Machine-learning estimates, not calculations

## orthorhombic ZrGe2(010)/orthorhombic TiSi(110) interface
ML-predicted r2SCAN+rVV10 results
work of interfacial separation: 2.44 J/m^2